| formula | symmetry | functional | result |
|---|---|---|---|
| Ac2Hf2Zn2Ru5Rh3(2-1-13) | R3 | ML-r²SCAN+rVV10 | surface energy 1.97 J/m² |
| Na2Al2Si3O10·3H2O | Cc | ML-r2SCAN | mean electron effective mass 0.51 electron masses |